Estimates, from a fitted model

Columns: ML-estimated band gap [electronvolts]; ML-estimated shear modulus [GPa]
CdMn₂K₂SiP₄ | 1.51 23.4
Ge₀.₀₂Pb₀.₉₈Se | 0.23 26.0
MnO0.92Se0.08 | 3.59 53
Zn₀.₈Mn₀.₂O | 3.12 39.9
Bi2Pd2O7 | 0.90 69
Mg₂P₀.₁As₁.₉O₇ | 5.67 54
Ca3LiIr2C9 [P63/mmc] | 1.78 44.9
Sr4P2Se | 1.63 26.7
PrNd₃S₆ | 2.25 35.7
K2MgGe3O8 [P212121] | 5.20 29.9
K3MoClO4 | 4.65 12.3
SnMgAs₂ | 1.11 23.6
Ga₀.₀₁Al₃.₉₉C₃ | 2.31 107
Sr₅CrO₈ | 1.88 43.6
AgCsPS₃ | 2.94 10.0
Rb₂SeS₃ | 2.24 7.0
ScMnAsSe | 0.97 28.5
Ga₃Cs₃Ge₇Se₂₀ | 2.27 12.9
Ag₂Al₂Ho₆S₁₃ | 2.63 35.0
TiW₂O₈ | 3.44 33.2
Ba₃K₂P₄O₁₄ | 6.56 23.5
Fe₂Nb₂Sr₂N₂O₇ | 1.22 64
monoclinic V₂TiK₃Se₁₁ [Cc, no. 9] | 1.02 9.4
Sr₃Al₂P₄O₁₆ | 7.09 45.4